# ML estimates for materials that may not exist (not simulated directly)

At the ML-r2SCAN level, Mg and In on each other's sites in MgHfIn in P4mm (charge: 0) shows an energy to exchange two nearby atoms of 0.46 eV. At the ML-r2SCAN level, NbTiN in P3m1, No. 156 shows a predicted band gap of 0.00 eV.